crystal  method  remark  E [GPa]
amorphous Ni0.71Ta0.17P0.12  ML-r2SCAN meta-GGA  a learned potential made the glass; the modulus is about 15% above a fully relaxed glass's  140
amorphous Ta0.5Zr0.35Nb0.15O2.325  ML-r²SCAN+rVV10  a learned potential made the glass  101
amorphous B66Sn25Zr9 oxide  ML-r²SCAN+rVV10  a learned potential made the glass  64
amorphous Si0.6Al0.27La0.13O1.8  ML-r²SCAN+rVV10  a learned potential made the glass  76
amorphous Zr52Si40Ba8 oxynitride with 30% N  ML-r²SCAN+rVV10  a learned potential made the glass  115
amorphous Si75Li25 oxide  ML-r²SCAN+rVV10  a learned potential made the glass  66
amorphous Ge0.47Te0.29Se0.24  ML-r²SCAN+rVV10  a learned potential made the glass  27.9
amorphous Si0.8B0.13Mg0.07O1.865  ML-r²SCAN+rVV10  a learned potential made the glass  61
amorphous Zn0.82Sn0.11In0.07O1.15  ML-r²SCAN+rVV10  a learned potential made the glass  99
amorphous Si0.69K0.25B0.06O1.595  ML-r²SCAN+rVV10  a learned potential made the glass  40.1
amorphous Si84Zr14C2 oxynitride with 50% N  ML-r²SCAN+rVV10  a learned potential made the glass  151
amorphous AlBSiOxNy (Al:B:Si = 61:21:18, O:N = 62:38)  ML-r²SCAN+rVV10  a learned potential made the glass  159
amorphous In0.11Te0.21Se0.68  ML-r²SCAN+rVV10  a learned potential made the glass  18.4
amorphous Al0.71Mg0.2Si0.09O1.445  ML-r²SCAN+rVV10  a learned potential made the glass  138
amorphous Ga0.38In0.08Te0.34Se0.2  ML-r²SCAN+rVV10  a learned potential made the glass  35.7
amorphous Fe51B24Si15P10  ML-r2SCAN meta-GGA  a learned potential made the glass; the modulus is about 15% above a fully relaxed glass's  187
amorphous Ti58Ni42 oxide  ML-r²SCAN+rVV10  a learned potential made the glass  121
amorphous Fe0.36B0.64  ML-r2SCAN meta-GGA  a learned potential made the glass; the modulus is about 15% above a fully relaxed glass's  247
amorphous AlBOxNy (Al:B = 83:17, O:N = 41:59)  ML-r²SCAN+rVV10  a learned potential made the glass  196
amorphous Nb59Hf41 oxide  ML-r²SCAN+rVV10  a learned potential made the glass  93
amorphous Ta0.71B0.2Ti0.05Bi0.04O2.235  ML-r²SCAN+rVV10  a learned potential made the glass  82
amorphous Zr75Nb25 oxide  ML-r²SCAN+rVV10  a learned potential made the glass  125
amorphous Si35Sn29In23W13 oxide  ML-r²SCAN+rVV10  a learned potential made the glass  79
amorphous Ge47In11Se25Te17  ML-r²SCAN+rVV10  a learned potential made the glass  38.0